According to ML-r2SCAN meta-GGA, MgNb3Ge6 (magnesium niobium germanide) [Pmm2, orthorhombic] has a mean linear thermal expansion at 300 K of 10.5 ppm/K.
At the ML-r2SCAN meta-GGA level, NaMnTiS4 (sodium manganese titanium sulfide) [P2/m, monoclinic] (remark: without LO-TO splitting) shows a top optical phonon of 360 cm-1.
At the ML-r2SCAN+rVV10 with HSE06 band edges level, monolayer MoSSe (S side down) on a PtTe electrode (remark: this method failed a lab check) shows an electron barrier of 0.55 eV.
At the ML-r2SCAN+rVV10 with HSE06 band edges level, CuPd(110) bonded to LiGaO2(010) (β-NaFeO2 structure) shows an electron barrier of 1.99 eV.
According to ML-HSE06 hybrid DFT, the (010) face of Na3ReSi4 (sodium rhenium silicide) [Pnma, orthorhombic] (from the bulk band edges) has an ionization energy of 3.06 eV.
At the ML-r2SCAN+rVV10 level, As-Ge-Te glass (34 at.% Ge and 28 at.% Te, balance As) (remark: a learned potential made the glass) shows a formation energy of 0.09 eV/atom.
According to ML-DD-r2SCANH with spin-orbit coupling, Fr4SeF2 [Cmmm, orthorhombic] has a predicted band gap of 2.92 eV.
At the ML-HSE06 hybrid DFT level, RaSnW2O8 (radium tin tungsten oxide) [P2_1/c, monoclinic] shows a predicted band gap of 3.95 eV.